# Predictions of a model fitted to DFT (not simulated directly)

SnHgNa₂Se₄ (I4̄2m) by ML-r2SCAN => r2SCAN electronic dielectric constant 6.51
FeK₂SiO₄(010) surface (Pmn2₁), from the bulk band edges by ML-r²SCAN+U => E_vac − E_VBM 2.48 eV